| formula | theory | remark | predicted E_g (Tauc) [eV] |
|---|---|---|---|
| a-Se0.48Ge0.32Ga0.2 | ML-r2SCAN with HSE06's shift | a learned potential made the glass; this method failed a lab check | 0.9 |
| amorphous Hf79Sc21 oxynitride with 19% N | ML-r2SCAN with HSE06's shift | a learned potential made the glass; this method failed a lab check | 3.9 |